Machine-learning estimates, not calculations

Within ML-predicted HSE06, C replacing an O atom next to Sc in place of one Al atom in alpha-Al2O3 is found to have a binding energy evaluated at the conduction band's bottom of 0.33 eV. Within ML-HSE06, Se on Te's site next to a vacancy of Zn in zinc-blende ZnTe is found to have a neutral complex dissociation energy of 0.25 eV. Within surrogate HSE06, Lu on Zr's site next to Mg on Hf's site in HfZrO4 [Pc] (an ordered alloy) is found to have a fixed-charge binding energy (q = -1) of 0.67 eV. The nearest-neighbour configuration of interstitial N and La occupying one Hf site in monoclinic HfO2 was studied in surrogate HSE06, where its energy lowering upon pairing, La_Hf(-1) + N_i(-1) → La_Hf–N_i(-2) equals 0.16 eV. The nearest-neighbour pair of a single Na atom replacing B and Ca at a site normally held by B in hexagonal BN was studied in ML-predicted HSE06, where its binding energy of the -1 complex equals 2.31 eV. F substituting for Si next to P substituting for Si in 4H-SiC was studied in ML-predicted HSE06, where its binding energy when E_F lies at the valence band's top equals -0.82 eV. Within estimated HSE06, Si on O's site next to Sn on La's site in hexagonal La2O3 is found to have a binding energy of the -5 complex of 0.46 eV. Interstitial Be next to interstitial Si in alpha-quartz SiO2 [P3221] was studied in surrogate HSE06, where its complex binding energy, Be_i(+2) + Si_i(+2) → Be_i–Si_i(+4) equals -2.77 eV.